AlGaAs2 (110) with a NiAs overlayer
functional: ML-r2SCAN
γ_int: 0.95 J/m^2

GaAs (110) with a V5Si3 overlayer
functional: ML-r2SCAN
γ_int: 1.57 J/m^2

NbRh3 on Si(111), with segregated S
functional: ML-r2SCAN
γ_int: -0.92 J/m^2

AlGaAs2 (001) with an YIr overlayer
functional: ML-r2SCAN
γ_int: -0.19 J/m^2

diamond (001) with a CoAl overlayer
functional: ML-r2SCAN
γ_int: 4.06 J/m^2

LaGe on ZnTe(001)
functional: ML-r2SCAN
γ_int: -0.70 J/m^2

AlN (000-1) with a LuSi overlayer
functional: ML-r2SCAN
γ_int: 1.89 J/m^2

BeTe (001) with an YIr2 overlayer
functional: ML-r2SCAN
γ_int: 0.41 J/m^2

InAlP2 (110) with a FeSn overlayer
functional: ML-r2SCAN
γ_int: 1.39 J/m^2

NbB2 on diamond(110)
functional: ML-r2SCAN
γ_int: 4.19 J/m^2

InAlP2 (001) with a Rh2Ge overlayer
functional: ML-r2SCAN
γ_int: 0.46 J/m^2

InAlAs2 (001) with a HfMo2 overlayer
functional: ML-r2SCAN
γ_int: 0.44 J/m^2

CdS (0001) with a HfMo2 overlayer
functional: ML-r2SCAN
γ_int: -0.35 J/m^2

diamond (111) with a Ti3Ir overlayer
functional: ML-r2SCAN
γ_int: 2.43 J/m^2

ZrCu5 on F-terminated diamond(110)
functional: ML-r2SCAN
γ_int: -3.54 J/m^2

AlN (000-1) with a Rh overlayer
functional: ML-r2SCAN
γ_int: 2.28 J/m^2

CdZnTe2 (001) with a GdSi overlayer
functional: ML-r2SCAN
γ_int: -0.24 J/m^2

Cd2SeTe (001) with a Pt2Ge overlayer
functional: ML-r2SCAN
γ_int: 0.70 J/m^2

Sm on InP(001)
functional: ML-r2SCAN
γ_int: -3.55 J/m^2

In2AsP (001) with a Ni2In3 overlayer
functional: ML-r2SCAN
γ_int: 0.83 J/m^2

CdS (0001) with a Ni2In overlayer
functional: ML-r2SCAN
γ_int: 0.12 J/m^2

Mg3La on SiGe(110)
functional: ML-r2SCAN
γ_int: -0.43 J/m^2

diamond (111) with a ScPt3 overlayer
functional: ML-r2SCAN
γ_int: 3.68 J/m^2

PtAl2 on Si(110), with segregated Mo
functional: ML-r2SCAN
γ_int: 1.00 J/m^2